At the ML-r2SCAN meta-GGA level, Ba2NiPdZn [P21/m, no. 11] shows a VLT (10 nm film) of 33.4 %.